A fitted model's guesses for materials that may not exist:

[ML-r²SCAN, quasi-harmonic to first order] Y4GaN2S (P-6m2, No. 187): mean linear thermal expansion coefficient at room temperature from r2SCAN = 9.4 ×10⁻⁶ K⁻¹
[ML-r²SCAN+rVV10] KCa4P2Br3 (R-3m, No. 166): hole mass = 2.11 m0
[ML-r²SCAN+rVV10 with HSE06 band edges] AlGa3N4(010) (Cm) [wurtzite (11-20)] with a ZrIr3(111) (Pm-3m) overlayer (remark: this method failed a lab check): Schottky barrier Φn = 1.66 eV
[ML-r²SCANh] Mg2Si3O8 (P4332, No. 212) (remark: without LO-TO splitting): highest Γ-point phonon frequency = 966 cm^-1
[ML-r²SCAN+D3] amorphous Ga46Sb16S38 (remark: a learned potential made the glass): predicted Eg excluding tail states = 1.68 eV
[ML-RPBE] LaBi2CuO4Ag2 (Cccm), (010) surface: ΔE_O (RPBE) = 1.87 eV
[ML-r2SCAN] Y5S (P4/mmm), (101) surface: WF = 3.11 eV
[ML-r2SCAN] MnRhAl3 (I4mm, No. 107), (100)-oriented surface: WF = 4.48 eV
[ML-r²SCAN+rVV10 with HSE06 band edges] single-layer SnO/Cu(100) interface (remark: this method failed a lab check): Schottky barrier Φn = 1.59 eV
[ML-r²SCAN+rVV10 with HSE06 band edges] RuS2(100) (Pa-3) covered by Cu2CdSiTe4(001) (I-42m): valence band offset (Cu2CdSiTe4 relative to RuS2) = 0.95 eV
[ML-r²SCAN+rVV10 with HSE06 band edges] PrOCl(001) (P4/nmm) covered by Ca2Si(001) (Pnma) (remark: 4f levels left out): valence band offset (Ca2Si relative to PrOCl) = 4.83 eV
[ML-HSE06] RhPdCu2ZnAl3 (R3m, No. 160): predicted E_gap = 0.00 eV
[ML-r²SCANh] BaAl2O4 (P-31m): ion-clamped dielectric constant = 2.81
[ML-HSE06 + spin-orbit coupling] interface of GaP0.375As0.625 with AlP (substrate: In0.1875Ga0.8125P(001)) (remark: this method failed a lab check): conduction band offset (AlP relative to GaAs0.625P0.375) = -0.67 eV
[ML-r²SCAN with hybrid band edges] amorphous Al0.5Si0.5O1.07N0.46 on GaN (remark: a learned potential made the glass; this method failed a lab check): conduction-edge offset (Al0.5Si0.5O1.07N0.46 relative to GaN) = 2.92 eV
[ML-r²SCAN+rVV10] P63/mmc Ti2AlN(0001) on P63/mmc MgMoN2(0001) (remark: this method failed a lab check): work of interfacial separation = 2.29 J m⁻²
[ML-r²SCAN+rVV10 with HSE06 band edges] Si(100) (Fd-3m) with a HoHg(110) (Pm-3m) overlayer (remark: this method failed a lab check; 4f levels left out): Schottky barrier Φn = 0.43 eV
[ML-r²SCAN+rVV10] Ta7BiP (P-3m1, No. 164): plasma energy ħω_p = 2.84 eV
[ML-r²SCAN+rVV10] amorphous 71.9SnO2-12.4In2O3-15.7MgO (mol%) (remark: a learned potential made the glass): density = 6.33 g/cm^3
[ML-HSE06] YB3O6 (Ibam, No. 72), substitutional magnesium on the yttrium site (remark: further charges may be stable): trap level Et − Ev (1+/0) = 0.31 eV
[ML-HSE06] Ni3OF5 (P1, No. 1): predicted E_gap = 2.79 eV
[ML-r2SCAN] Ti2Al4Si2Ge7 (R-3m, No. 166): predicted E_gap = 0.00 eV
[ML-HSE06] Tb3WO6(InO3) (P63, No. 173), (10-10)-oriented surface, from the bulk band edges (remark: 4f levels left out): IP = 7.90 eV
[ML-r2SCAN] La8Zn9Ir3Ru2 (Cmcm, No. 63): plasma energy ħω_p = 2.31 eV
[ML-r2SCAN] PbTc(PO4)2 (C2/m, No. 12): predicted E_gap = 1.95 eV
[ML-r2SCAN] Na10Li4Ca4SbAu3 (R-3m): plasma energy ħω_p = 3.20 eV
[ML-r2SCAN] ZrO2 with a crystalline Hf3Ti metal gate, with 7 O/nm² at the interface (remark: a learned potential made the glass; this method failed a lab check): WF_eff = 3.50 eV
[ML-r²SCAN+rVV10] MnTa2Se5 (Cmcm): average linear thermal expansion coefficient at room temperature = 11.1 ×10⁻⁶ K⁻¹
[ML-r2SCAN] ZrO2 with a crystalline Sc3Hf metal gate (remark: a learned potential made the glass; this method failed a lab check): WF_eff = 3.48 eV
[ML-r²SCAN+rVV10] Fm-3m Cu(111) on Fd-3m La2Hf2O7(110) (remark: this method failed a lab check): work of interfacial separation = 0.72 J m⁻²
[ML-r²SCAN with HSE06 band edges] Y2ZnO4 (Pnma), interstitial O, in the growth that favours it most (remark: further charges may be stable): defect formation energy at mid-gap = 1.36 eV
[ML-r2SCAN] amorphous 27.6Y2O3-50.7SiO2-21.6Al2O3 (mol%) (remark: a learned potential made the glass): formation energy = -3.32 eV atom⁻¹